Estimated by a model fitted to DFT

## β-Co (111) on top of B35 CoSn (0001)
ML-predicted r2SCAN+rVV10 results
ideal work of separation: 3.86 J/m2